Formula, Symmetry, Theory, Minimum unscreened plasma energy over polarizations [eV]
Ga4Pt3MnLa2, "P-4m2, tetragonal", ML-r²SCAN, 2.02
HfTi3MoPt7, I-4m2, ML-r²SCAN, 2.29
AgZr7LaSb2N4, "P-43m, cubic", ML-r²SCAN, 1.91
Zr2InGa, Pmmn, ML-r²SCAN, 2.55